# Estimates from a network trained on simulations for known or invented materials

ML-r2SCAN meta-GGA predicts that Ti3La4O12 (space group No. 4) has a polaron binding energy E_pol (electron) of 311 meV. ML-r2SCAN+rVV10 predicts that a film of Re (0001) on TaB (111) (CrB structure) (remark: this method failed a lab check) has a Young–Dupré contact angle of 51 deg. ML-r2SCAN meta-GGA gives GaTcPdZr (space group No. 166) a cohesive energy of 5.32 eV per atom. ML-r2SCAN meta-GGA gives Mg32OTe31 (space group No. 215) a Fröhlich coupling constant α for electrons of 0.70. ML-r2SCAN meta-GGA gives YNbPd2Bi2 (space group Pmn21) a cohesive energy with SOC of 4.23 eV per atom. ML-r2SCAN+rVV10 predicts that Bi2AsSe3 (space group No. 164) has a longitudinal acoustic velocity of 2.90 km/s. ML-r2SCAN meta-GGA predicts that La8Zn3Ga9P4Pd10 (space group No. 25) has an Im ε_inter at ħω = 2 eV of 16.5. ML-r2SCAN meta-GGA gives Au4YSr (space group No. 216) a reflectance at a wavelength of 650 nm of 61.6 %.